Rb2BaCu (P-3m1, No. 164)
functional: ML-r2SCAN
estimated band gap: 0.00 eV

CrIrS3 (P-1, No. 2)
functional: ML-r2SCAN+rVV10
estimated band gap: 0.36 eV

IrPd2Ge2 (Cmc21)
functional: ML-r2SCAN
estimated band gap: 0.00 eV

V5Ti4Ru (P4/mmm, No. 123)
functional: ML-r2SCAN
estimated band gap: 0.00 eV

Sm3Ga2Sn3 (Cmcm, No. 63)
functional: ML-r2SCAN
remark: 4f levels left out
estimated band gap: 0.00 eV

Pd3Te8 (R-3m, No. 166)
functional: ML-PBEsol
estimated band gap: 0.00 eV

Ga2CuSn (P21/m, No. 11)
functional: ML-r2SCAN
estimated band gap: 0.00 eV

Hg4GeO4 (C2/m, No. 12)
functional: ML-r2SCAN+rVV10
estimated band gap: 1.18 eV

TaCr5Ga6 (P2/m)
functional: ML-r2SCAN
estimated band gap: 0.00 eV

SrCuIn5 (P4/mmm, No. 123)
functional: ML-r2SCAN
estimated band gap: 0.00 eV

ZrRu5Mo6 (Immm, No. 71)
functional: ML-r2SCAN
estimated band gap: 0.00 eV

CsIr4Al3Si (P4/nmm)
functional: ML-r2SCAN+rVV10
estimated band gap: 0.00 eV